Calculated results with some random noise added

At the approximate HSE06 level, the 1NN complex of the F_O substitutional defect with the C-on-O substitution in monoclinic HfO2 shows a thermodynamic +2/-1 level above the valence band of 2.45 eV. At the approximate HSE06 level, an aluminum atom occupying a zirconium site in monoclinic ZrO2 shows an energy of the 0/-1 transition above the valence band top of 0.75 eV. According to approximate HSE06, a S atom occupying a P site next to a vacant P site in zinc-blende GaP [F-43m] (remark: S_P–v_P(-1) can rearrange into a lower defect; the host may rearrange around S_P–v_P(-1); S_P–v_P(-2) can rearrange into a lower defect; S_P–v_P can rearrange into a lower defect) has a position of the -1/-2 level above the VBM of 2.35 eV. At the approximate HSE06 level, substitutional Si on the In sublattice paired with Sn at an In site in zinc-blende InP (remark: at or just beyond a band edge in HSE06) shows a ε(+2/+1) − E_V of 1.32 eV. According to approximate HSE06, Ge substituting for C next to N in place of one C atom in cubic diamond (C) has a transition level above valence band (+1/0) of 3.27 eV. At the approximate HSE06 level, O at an interstitial site adjacent to interstitial O in α-Al2O3 (remark: O_i–O_i(-4) may not be converged) shows a thermodynamic charge transition level (-2/-4) from the valence band of 4.91 eV. At the approximate HSE06 level, S at a site normally held by Si in the first coordination shell of the Pt_Si substitutional defect in c-Si shows a (+2/+1) level measured from the valence band maximum of 0.56 eV. At the approximate HSE06 level, the first-neighbour pair formed by B substituting for C and Si at a site normally held by C in 4H-SiC shows a ε(+1/0) − E_V of 1.23 eV. According to approximate HSE06, Mn in place of one Ga atom paired with a Ga_i interstitial in wurtzite GaN (remark: Mn_Ga–Ga_i(+1) has rearranged away from the named sites; Mn_Ga–Ga_i(0) has rearranged away from the named sites; at or just beyond a band edge in HSE06) has a +1/0 level relative to the VBM of 3.26 eV. According to approximate HSE06, the 1NN complex of the Be-on-Ga substitution with substitutional C on the O site in β-Ga2O3 [C2/m] has a transition level above valence band (+3/+1) of 3.04 eV. At the approximate HSE06 level, the W_Hf-V_Zr pair in HfZrO4 [Pc] (an ordered alloy) (remark: a level of W_Hf–v_Zr may be missing) shows a transition level above valence band (-2/-3) of 3.75 eV. According to approximate HSE06, C on O's site next to Mg on Si's site in α-quartz SiO2 (remark: C_O–Mg_Si(+1) may not be converged) has a ε(+1/0) above the valence band maximum of 4.79 eV. At the approximate HSE06 level, interstitial hydrogen beside fluorine replacing an oxygen atom in rock-salt MgO shows a (+2/0) level measured from the valence band maximum of 3.37 eV. At the approximate HSE06 level, a nearest-neighbor pair of a H_i interstitial and a C_N substitution in orthorhombic Si2N2O (remark: C_N–H_i(-2) is lower with its parts further apart) shows a E(0/-2) − E_VBM of 6.08 eV. According to approximate HSE06, the Ta-on-W substitution immediately neighbouring a single W vacancy in bulk 2H-WSe2 has a ε(-1/-2) above the valence band maximum of 1.05 eV. At the approximate HSE06 level, an Al vacancy beside Be substituting for Al in wurtzite AlN (remark: Be_Al–v_Al(-4) may not be converged; Be_Al–v_Al can rearrange into a lower defect) shows a position of the -3/-4 level above the VBM of 3.9 eV.